bilayer Bi2PdS6
functional: ML-r²SCAN+rVV10
remark: this method failed a lab check
W_sep: 0.39 J m⁻²

InSb(111)A covered by orthorhombic BaTiO3(010)
functional: ML-r²SCAN+rVV10
remark: this method failed a lab check
ideal work of separation: 0.7 J m⁻²

Cd0.5625Mg0.4375S/Al0.5Ga0.5As0.1875P0.8125 on In0.3125Ga0.6875As(110)
functional: ML-HSE06+SOC
remark: this method failed a lab check
conduction band offset ΔE_c (positive if lower in Cd0.5625Mg0.4375S): 0.2 eV

a-Ta15.4Hf10.2Si5.2O69.2
functional: ML-r²SCAN with HSE06's shift
remark: a learned potential made the glass; this method failed a lab check
estimated Tauc gap: 4.9 eV

Zr3ReOsGe2 (P21/m), (210) surface
functional: ML-r2SCAN meta-GGA
vacuum work function: 4.1 eV

amorphous Ga12Sb15Se52Te21
functional: ML-HSE06 hybrid DFT
remark: a learned potential made the glass
estimated gap without tail states: 1.5 eV

Cs7KTi4I24 (R3)
functional: ML-r²SCAN+rVV10
hole mass: 2.2 m_e

ErSb on a ZnS(001) substrate
functional: ML-r2SCAN meta-GGA
areal energy density of the interface: -0.6 J m⁻²

GaPdIrTi (I-4m2), (001) face
functional: ML-RPBE
ΔE_H (RPBE): -0.2 eV

AlIn2Ir2NiZr3 (Amm2)
functional: ML-r2SCAN meta-GGA
heat of formation: -0.8 eV/atom

MgIn2Rh3 (P2/m), (20-1) face
functional: an ML model of the study of adsorption in HSE06+D4 (starting from r²SCAN's structures)
H adsorption energy (HSE06+D4): -0.8 eV

InAuCa (P-62m)
functional: ML-r2SCAN meta-GGA
resistivity ρ at 300 K: 25 micro-ohm cm

MgAg on a CdZnTe2(001) substrate
functional: ML-r2SCAN meta-GGA
areal energy density of the interface: 0.1 J m⁻²

monoclinic MoO2(10-1)/SrGa4O7(100) interface
functional: ML-r²SCAN+rVV10 with HSE06 band edges
remark: this method failed a lab check
n-type barrier height: 1.5 eV

a-Ta21.2Hf5.4Zr3.3O70.2
functional: ML-r²SCAN+rVV10
remark: a learned potential made the glass
mass density (ρ): 7.7 g cm⁻³

amorphous Sr57Si32Sc11 oxide
functional: an ML model of a learned potential
mass density (ρ): 3.9 g cm⁻³